Rough figures, taken from calculations and perturbed at random.

Applied to Li on Be's site next to a vacancy of O in wurtzite BeO (P63mc), approximate HSE06 gives the transition level below conduction band (0/-1) as about 4.6 eV.
Evaluating the transition level below conduction band (-2/-4) for substitutional Sr on the Hf site adjacent to substitutional Sr on the Hf site in hafnium zirconate (Pc, ordered alloy structure) (remark: Sr_Hf–Sr_Hf(-4) can rearrange into a lower defect) with approximate HSE06 gives 4.3 eV.
For the transition level below conduction band (+1/-1) of substitutional Ta on the Hf site adjacent to substitutional Sr on the Hf site in hafnium zirconate (Pc, ordered alloy structure) (remark: the host may rearrange around Sr_Hf–Ta_Hf(+1)), approximate HSE06 yields 4.12 eV.
Approximate HSE06 | a substitutional In dopant adjacent to a substitutional C dopant in elemental silicon | transition level below conduction band (0/-1) | about 0.42 eV
The approximate HSE06 value of the transition level below conduction band (+5/+3) for substitutional C on the N site adjacent to substitutional B on the Al site in aluminium nitride (remark: B_Al–C_N(+5) has rearranged away from the named sites; B_Al–C_N(+5) may not be converged; B_Al–C_N(+3) has rearranged away from the named sites) is 5.3 eV.
For substitutional Si on the In site adjacent to substitutional S on the P site in indium monophosphide, the transition level below conduction band (+2/+1) at the approximate HSE06 level of theory is about -0.06 eV.
Checked the approximate HSE06 transition level below conduction band (0/-2) for substitutional Ti on the Zr site adjacent to substitutional Ge on the Zr site in monoclinic zirconium(IV) oxide and got about 1.6 eV.
[approximate HSE06] The transition level below conduction band (+3/0) for substitutional Zn on the Ga site adjacent to substitutional C on the O site in β-gallium sesquioxide (C2/m) is 1.2 eV.
Within the approximate HSE06 approximation, the transition level below conduction band (-4/-6) for a N self-interstitial adjacent to a N self-interstitial in aluminium nitride (remark: the host may rearrange around N_i–N_i(-4); N_i–N_i(-4) may not be converged; N_i–N_i(-6) is lower with its parts further apart; the host may rearrange around N_i–N_i(-6); N_i–N_i(-6) may not be converged; at or just beyond a band edge in HSE06) takes the value about -0.10 eV.
In this work, the transition level below conduction band (-2/-3) for a vacancy of Ge next to interstitial Li in diamond-cubic Ge (Fd-3m) (remark: the atom fills the vacancy) at the approximate HSE06 level is about 0.0 eV.
The approximate HSE06 prediction for the transition level below conduction band (+5/+4) of substitutional N on the O site adjacent to substitutional Ge on the Zr site in m-zirconium(IV) oxide (remark: Ge_Zr–N_O(+5) has rearranged away from the named sites) is about 4.1 eV.
Result for substitutional N on the O site adjacent to substitutional Ge on the Y site in cubic yttrium sesquioxide, approximate HSE06 level, transition level below conduction band (+4/+3): 4.51 eV.
With approximate HSE06, the transition level below conduction band (+2/+1) for Na in an interstitial position adjacent to substitutional C on the O site in alpha-quartz silicon(IV) oxide (P3_221) (remark: C_O–Na_i(+2) may not be converged; C_O–Na_i(+1) is lower with its parts further apart) is about 6.22 eV.
Entry for a Ga vacancy adjacent to substitutional Zn on the Ga site in gallium monoarsenide (remark: Zn_Ga–v_Ga can rearrange into a lower defect): approximate HSE06 transition level below conduction band (-2/-3) = about 0.36 eV.
The predicted transition level below conduction band (+1/0) for a N self-interstitial adjacent to a N self-interstitial in aluminium nitride, using approximate HSE06, is about 3.11 eV.
When As on N's site next to As on N's site in wurtzite GaN (P63mc) is treated with approximate HSE06, the transition level below conduction band (+1/0) is 2.30 eV.
Question: For H in an interstitial position adjacent to a Hf vacancy in ferroelectric orthorhombic hafnium(IV) oxide (remark: the host may rearrange around v_Hf–H_i(+2); a lower state of v_Hf–H_i(+2) may be missing; the host may rearrange around v_Hf–H_i(+1)), what is the transition level below conduction band (+2/+1) in approximate HSE06? Answer: about 5.20 eV.
